# Neural-network predictions for known or invented materials (not first-principles results)

| Formula | Space group | Functional | Result |
|---|---|---|---|
| Na2Nb | Immm, No. 71 | ML-r²SCAN | electronic density of states at the Fermi level N(EF) 0.527 per eV per atom |
| Cr3Fe2SiC | Cmcm | ML-r²SCAN | modulus of the electron spin polarization P(EF) 0.4 % |
| In0.75Ga0.25As0.75Sb0.25/Al0.1875In0.8125As heterojunction grown on InAs(110) | - | ML-HSE06+SOC | predicted energy gap of In0.75Ga0.25As0.75Sb0.25 0.144 eV |
| GeMo2O6 | P2_1/c, No. 14 | ML-r²SCAN+U | modulus of elasticity in tension 318 GPa |
| Sn4IrRh3Ba2 | P-42_1m, No. 113 | ML-r²SCAN | ratio of bulk to shear moduli (K/G) 3.23 |
| V2NiBaNa2O8 | P-3, No. 147 | ML-r²SCAN+U | vibrational free energy F_vib at T = 50 K 64.4 meV atom⁻¹ |
| GaNa3As2 | Ibam, No. 72 | ML-r²SCAN+rVV10 shifted to the HSE06 gap | n at 589 nm 3.45 |
| AuKBr4 | Immm, No. 71 | ML-r²SCAN+rVV10 | density 4.90 g/cc |